Crystal  Space group  Method  Effective mass of a hole (m*h) [m_e]
K4SBrF  Cmcm, #63  ML-r2SCAN+rVV10  2.27
Sr2MnF8  C2/m  ML-r2SCAN+U  9.5